According to an ML model of a dielectric-dependent hybrid+SOC, β-Al0.5In0.5GaO3/β-Al0.75Ga1.25O3 on β-Ga2O3(001) (remark: this method failed a lab check) has an electron barrier from the first layer into the second of 0.66 eV.
According to an ML model of a dielectric-dependent hybrid+SOC, the SrTiO<sub>3</sub>/YSc<sub>0.75</sub>In<sub>0.25</sub>O<sub>3</sub> interface (substrate: PbSnO<sub>3</sub>(001)) (remark: this method failed a lab check) has an electron barrier from the first layer into the second of 2.72 eV.
According to an ML model of a dielectric-dependent hybrid+SOC, PbZr0.25Ti0.75O3/LaAlO3 on AgNbO3(001) (remark: this method failed a lab check) has an electron barrier from the first layer into the second of 1.91 eV.
At the ML model of a dielectric-dependent hybrid+SOC level, the β-Al<sub>1.5</sub>In<sub>0.25</sub>Ga<sub>0.25</sub>O<sub>3</sub>/β-AlIn<sub>0.5</sub>Ga<sub>0.5</sub>O<sub>3</sub> interface (substrate: β-Al<sub>0.5</sub>Ga<sub>1.5</sub>O<sub>3</sub>(−201)) (remark: this method failed a lab check) shows an electron barrier from the first layer into the second of -0.76 eV.
According to an ML model of a dielectric-dependent hybrid+SOC, the LaAl<sub>0.75</sub>Lu<sub>0.25</sub>O<sub>3</sub>/YScO<sub>3</sub> interface (substrate: K<sub>0.5</sub>Ag<sub>0.5</sub>TaO<sub>3</sub>(001)) (remark: this method failed a lab check) has an electron barrier from the first layer into the second of 0.52 eV.
At the ML model of a dielectric-dependent hybrid+SOC level, the YInO<sub>3</sub>/PbHfO<sub>3</sub> interface (substrate: LaGa<sub>0.5</sub>Sc<sub>0.5</sub>O<sub>3</sub>(001)) (remark: this method failed a lab check) shows an electron barrier from the first layer into the second of -1.09 eV.
At the ML model of a dielectric-dependent hybrid+SOC level, the BaSnO<sub>3</sub>/SrHf<sub>0.75</sub>Sn<sub>0.25</sub>O<sub>3</sub> interface (substrate: SrHfO<sub>3</sub>(001)) (remark: this method failed a lab check) shows an electron barrier from the first layer into the second of 3.44 eV.
According to an ML model of a dielectric-dependent hybrid+SOC, Na0.5Ag0.5NbO3/KTaO3 on NaNbO3(001) (remark: this method failed a lab check) has an electron barrier from the first layer into the second of 0.40 eV.
At the ML model of a dielectric-dependent hybrid+SOC level, PbHfO3/BaHf0.75Ge0.25O3 on PbSnO3(001) (remark: this method failed a lab check) shows an electron barrier from the first layer into the second of 1.43 eV.
According to an ML model of a dielectric-dependent hybrid+SOC, La0.5Bi0.5Sc0.5Y0.5O3/CaSnO3 on Ba0.5Sr0.5Zr0.25Ge0.75O3(001) (remark: this method failed a lab check) has an electron barrier from the first layer into the second of -0.64 eV.
At the ML model of a dielectric-dependent hybrid+SOC level, the KTaO<sub>3</sub>/NaTaO<sub>3</sub> interface (substrate: NdGaO<sub>3</sub>(001)) (remark: this method failed a lab check) shows an electron barrier from the first layer into the second of 0.48 eV.
At the ML model of a dielectric-dependent hybrid+SOC level, the PbTiO<sub>3</sub>/PbZr<sub>0.25</sub>Ge<sub>0.75</sub>O<sub>3</sub> interface (substrate: NaTa<sub>0.5</sub>Sb<sub>0.5</sub>O<sub>3</sub>(001)) (remark: this method failed a lab check) shows an electron barrier from the first layer into the second of 0.50 eV.
At the ML model of a dielectric-dependent hybrid+SOC level, the LaInO<sub>3</sub>/K<sub>0.5</sub>Na<sub>0.5</sub>SbO<sub>3</sub> interface (substrate: PbSnO<sub>3</sub>(001)) (remark: this method failed a lab check) shows an electron barrier from the first layer into the second of -3.48 eV.
At the ML model of a dielectric-dependent hybrid+SOC level, the AgSbO<sub>3</sub>/KNb<sub>0.75</sub>Sb<sub>0.25</sub>O<sub>3</sub> interface (substrate: PbSnO<sub>3</sub>(001)) (remark: this method failed a lab check) shows an electron barrier from the first layer into the second of 1.44 eV.
According to an ML model of a dielectric-dependent hybrid+SOC, β-Al1.25In0.5Ga0.25O3/β-Al0.75In0.25GaO3 on β-Ga2O3(001) (remark: this method failed a lab check) has an electron barrier from the first layer into the second of 0.00 eV.
According to an ML model of a dielectric-dependent hybrid+SOC, the β-Al<sub>0.25</sub>In<sub>0.25</sub>Ga<sub>1.5</sub>O<sub>3</sub>/β-Al<sub>0.5</sub>In<sub>0.5</sub>GaO<sub>3</sub> interface (substrate: β-AlGaO<sub>3</sub>(010)) (remark: this method failed a lab check) has an electron barrier from the first layer into the second of -0.14 eV.
At the ML model of a dielectric-dependent hybrid+SOC level, the YInO<sub>3</sub>/PbTiO<sub>3</sub> interface (substrate: KNbO<sub>3</sub>(001)) (remark: this method failed a lab check) shows an electron barrier from the first layer into the second of -1.50 eV.
According to an ML model of a dielectric-dependent hybrid+SOC, the BaGeO<sub>3</sub>/Y<sub>0.5</sub>Bi<sub>0.5</sub>ScO<sub>3</sub> interface (substrate: Sr<sub>0.5</sub>Pb<sub>0.5</sub>Hf<sub>0.25</sub>Sn<sub>0.75</sub>O<sub>3</sub>(001)) (remark: this method failed a lab check) has an electron barrier from the first layer into the second of 3.05 eV.
At the ML model of a dielectric-dependent hybrid+SOC level, the SrHf<sub>0.75</sub>Sn<sub>0.25</sub>O<sub>3</sub>/PbSnO<sub>3</sub> interface (substrate: SrZr<sub>0.75</sub>Ti<sub>0.25</sub>O<sub>3</sub>(001)) (remark: this method failed a lab check) shows an electron barrier from the first layer into the second of -2.54 eV.
At the ML model of a dielectric-dependent hybrid+SOC level, LaAlO3/BiScO3 on Ba0.5Ca0.5HfO3(001) (remark: this method failed a lab check) shows an electron barrier from the first layer into the second of -0.87 eV.
According to an ML model of a dielectric-dependent hybrid+SOC, KNbO3/Sr0.5Ca0.5Sn0.25Ti0.75O3 on K0.5Ag0.5TaO3(001) (remark: this method failed a lab check) has an electron barrier from the first layer into the second of 0.86 eV.
According to an ML model of a dielectric-dependent hybrid+SOC, the β-Al<sub>1.25</sub>In<sub>0.5</sub>Ga<sub>0.25</sub>O<sub>3</sub>/β-(Al<sub>0.75</sub>In<sub>0.25</sub>)<sub>2</sub>O<sub>3</sub> interface (substrate: β-Ga<sub>2</sub>O<sub>3</sub>(010)) (remark: this method failed a lab check) has an electron barrier from the first layer into the second of 0.42 eV.
At the ML model of a dielectric-dependent hybrid+SOC level, the SrZr<sub>0.25</sub>Sn<sub>0.75</sub>O<sub>3</sub>/K<sub>0.5</sub>Na<sub>0.5</sub>Ta<sub>0.5</sub>Sb<sub>0.5</sub>O<sub>3</sub> interface (substrate: BiScO<sub>3</sub>(001)) (remark: this method failed a lab check) shows an electron barrier from the first layer into the second of -0.47 eV.
According to an ML model of a dielectric-dependent hybrid+SOC, the La<sub>0.5</sub>Bi<sub>0.5</sub>LuO<sub>3</sub>/CaTiO<sub>3</sub> interface (substrate: CaTiO<sub>3</sub>(001)) (remark: this method failed a lab check) has an electron barrier from the first layer into the second of -1.01 eV.
At the ML model of a dielectric-dependent hybrid+SOC level, β-Al0.25In0.5Ga1.25O3/β-Al0.25Ga1.75O3 on β-Al2O3(010) (remark: this method failed a lab check) shows an electron barrier from the first layer into the second of 0.68 eV.
According to an ML model of a dielectric-dependent hybrid+SOC, the β-AlGaO<sub>3</sub>/β-Al<sub>0.5</sub>In<sub>0.25</sub>Ga<sub>1.25</sub>O<sub>3</sub> interface (substrate: β-Al<sub>1.25</sub>Ga<sub>0.75</sub>O<sub>3</sub>(010)) (remark: this method failed a lab check) has an electron barrier from the first layer into the second of -0.99 eV.
At the ML model of a dielectric-dependent hybrid+SOC level, the BaZr<sub>0.25</sub>Ge<sub>0.75</sub>O<sub>3</sub>/PbHf<sub>0.25</sub>Ti<sub>0.75</sub>O<sub>3</sub> interface (substrate: GdScO<sub>3</sub>(001)) (remark: this method failed a lab check) shows an electron barrier from the first layer into the second of -0.30 eV.
According to an ML model of a dielectric-dependent hybrid+SOC, β-Al1.5In0.25Ga0.25O3/β-Al0.75In0.25GaO3 on β-Al0.25Ga1.75O3(010) (remark: this method failed a lab check) has an electron barrier from the first layer into the second of -0.46 eV.
According to an ML model of a dielectric-dependent hybrid+SOC, the β-AlGaO<sub>3</sub>/β-Ga<sub>2</sub>O<sub>3</sub> interface (substrate: β-Al<sub>0.25</sub>In<sub>0.25</sub>Ga<sub>1.5</sub>O<sub>3</sub>(001)) (remark: this method failed a lab check) has an electron barrier from the first layer into the second of -0.88 eV.
At the ML model of a dielectric-dependent hybrid+SOC level, SrZrO3/KTaO3 on SrTiO3(001) (remark: this method failed a lab check) shows an electron barrier from the first layer into the second of -1.94 eV.
At the ML model of a dielectric-dependent hybrid+SOC level, the β-(Al<sub>0.375</sub>Ga<sub>0.625</sub>)<sub>2</sub>O<sub>3</sub>/β-(Al<sub>0.625</sub>Ga<sub>0.375</sub>)<sub>2</sub>O<sub>3</sub> interface (substrate: β-Al<sub>0.5</sub>In<sub>0.5</sub>GaO<sub>3</sub>(010)) (remark: this method failed a lab check) shows an electron barrier from the first layer into the second of 0.48 eV.
According to an ML model of a dielectric-dependent hybrid+SOC, the LaScO<sub>3</sub>/Sr<sub>0.5</sub>Pb<sub>0.5</sub>TiO<sub>3</sub> interface (substrate: KTaO<sub>3</sub>(001)) (remark: this method failed a lab check) has an electron barrier from the first layer into the second of -2.66 eV.